Sc4FeCu2RuC2 (I4/mmm); ML-r2SCAN meta-GGA; bare plasma frequency ωpl 2.9 eV
PbFe(BO3)2 (R-3); ML-r2SCAN+U; bare plasma frequency ωpl 1.3 eV
La-Pd-Al compound La6PdAl2 (P-62m); ML-r2SCAN meta-GGA; bare plasma frequency ωpl 2.2 eV
Nb-Y-Pt compound Nb6YPt5 (Immm); ML-r2SCAN meta-GGA; bare plasma frequency ωpl 4.7 eV
calcium scandium gold silicide Ca2ScAu4Si3 (P-4m2); ML-r2SCAN meta-GGA; bare plasma frequency ωpl 3.7 eV
Sr-Mg-Pt compound SrMg3Pt2 (C2/m); ML-r2SCAN meta-GGA; bare plasma frequency ωpl 3.8 eV
Ca-Pd-Ga compound Ca5PdGa4 (P4/mmm); ML-r2SCAN meta-GGA; bare plasma frequency ωpl 5.6 eV
Ba1 Ge1 Ni3 Si8 (Fmmm); ML-r2SCAN meta-GGA; bare plasma frequency ωpl 3.6 eV
Zn11Ni8Rh9Au2 (R-3m); ML-r2SCAN meta-GGA; bare plasma frequency ωpl 4.3 eV
platinum telluride Pt3Te4 (P6_3/m); ML-r2SCAN+rVV10; bare plasma frequency ωpl 3.3 eV
Mg-Au compound MgAu2 (C2/m); ML-r2SCAN meta-GGA; bare plasma frequency ωpl 7.4 eV
Y-Ni-Cu-Ga compound YNi2CuGa4 (R-3m); ML-r2SCAN meta-GGA; bare plasma frequency ωpl 5.2 eV